Predictions of a model fitted to DFT.

Crystal, Symmetry, System, Functional, Remark, Result
LaAlWO6, C2/m, -, ML-r²SCAN+U, -, V/N 13 Å3/atom
LiYRh4O8, F-43m, calculated at 300 K, ML-r²SCAN, -, lattice thermal conductivity 18 W/m·K
"amorphous arsenic-antimony-phosphorus-selenium (15 at.% As, 30 at.% Sb, 10 at.% P and 45 at.% Se)", -, -, ML-r²SCAN+rVV10, a learned potential made the glass, ⟨CN⟩ 3
GeAuCu2, P4/mmm, -, ML-r²SCAN, -, elastic constant C12 118 GPa